Surrogate-model predictions

[ML-predicted r2SCAN+rVV10] I41/amd Sn(100) on Cmcm CaAg(010): work of separation per unit area = 1.45 J m⁻²